Learned estimates of DFT results for possibly hypothetical materials.

Task: estimate the ML-r2SCAN+U and HSE06 result for trigonal HoMnSbO₆ [P312].
Answer: IR intensity of the most intense mode 2967 km/mol

Task: estimate the ML-r2SCAN+U and HSE06 result for rhombohedral BaIn₂TiO₆ [R3].
Answer: IR intensity of the most intense mode 2672 km/mol

Task: estimate the ML-r²SCAN result for LiLaP4O12 [C2/c].
Answer: IR intensity of the most intense mode 2331 km/mol

Task: estimate the ML-r²SCAN result for Ta2O3(SeO4)2 [R-3m].
Answer: IR intensity of the most intense mode 6970 km/mol

Q: What does ML-r²SCAN give for tetragonal Ag₂GaBO₄ [I-4]?
A: The IR intensity of the most intense mode is 2416 km/mol.

Task: estimate the ML-r²SCAN result for Sr3S2O9 [C2/c].
Answer: IR intensity of the most intense mode 1556 km/mol

Q: What does ML-r²SCAN give for monoclinic LiAc₂SbO₆ [C2/m]?
A: The IR intensity of the most intense mode is 903 km/mol.

Q: What does ML-r²SCAN give for orthorhombic Na₂O₂H₂TeCl₄ [Cmc2₁]?
A: The IR intensity of the most intense mode is 907 km/mol.

Task: estimate the ML-r2SCAN+rVV10 and r2SCAN result for Cs2NaLaCl6 [Fm-3m].
Answer: IR intensity of the most intense mode 871 km/mol

Q: What does ML-r²SCAN give for tetragonal AlZn₄Sn₂Ge₂As₉ [P42₁2]?
A: The IR intensity of the most intense mode is 727 km/mol.

Q: What does ML-r2SCAN+rVV10 and r2SCAN give for tetragonal Ca₄Be₃(SeO₄)F₁₂ [P-4]?
A: The IR intensity of the most intense mode is 1551 km/mol.

Q: What does ML-r²SCAN give for triclinic Ca₃ScAlSb₄ [P1]?
A: The IR intensity of the most intense mode is 546 km/mol.